Caption: HgON7H unit cell. ML-estimated Poisson's ratio: 0.33.